{"compound": "TaMoRh2", "space_group": "P63/mmc", "method": "ML-r²SCAN", "ħω_p (intraband, unscreened) [eV]": 5.07}
{"compound": "Cu8Ga2Al", "space_group": "C2/m", "method": "ML-r²SCAN", "magnitude of the spin polarisation of the Fermi-level density of states [%]": 4.0}